Estimates, from a fitted model

# ML-estimated Young modulus [GPa]; ML-estimated volume per atom [Å³]; ML-estimated compression modulus [GPa]; ML-estimated hardness [GPa]; ML-estimated thermal conductivity [W/(m K)]
Y2SrAl2O7 [I4/mmm] is 266, 11.3, 176, 12.8, 4.37
Nb1.2Cu1.8 is 175, 14.3, 163, 4.51, 46.6
Ti6.25Se0.75Nb3C7N3 is 416, 10.7, 252, 21.7, 18.2
TeSe0.15S0.85O5 is 55, 13.9, 42.9, 3.04, 1.45
HoErYbLuSi4O14 is 189, 12.7, 154, 10.7, 3.93
Gd2SiSn2O9 is 176, 12.5, 158, 9.3, 2.52
HfZrTaMnVC5 is 394, 11.0, 251, 23.1, 11.8
Ba6Ho5HfTa3S23 is 76, 24, 61, 2.89, 0.70
Er0.667Yb0.667Lu0.667Si2O6.8S0.2 is 186, 12.8, 150, 10.5, 4.05
SiS is 51, 22, 28.2, 3.33, 10.3
YbAs5S7 is 35.2, 24, 24.0, 1.31, 1.32
Ti0.89V0.11C is 464, 10.3, 248, 31.7, 29.8
Fe4Cl [Pm-3m] is 100, 14.0, 97, 3.34, 15.1
NPrV is 159, 15.8, 122, 8.4, 5.8
Al2CdGe2 is 73, 21, 65, 3.42, 11.5
TaSe is 120, 18.9, 84, 3.66, 11.0